NPtScTi$_{2}$(001) surface (I4/mcm, No. 140) | ML-r2SCAN | work function φ 2.8 eV
Al$_{3}$Li(100) surface (Pm$\bar{3}$m, No. 221) | ML-r2SCAN | work function φ 4.0 eV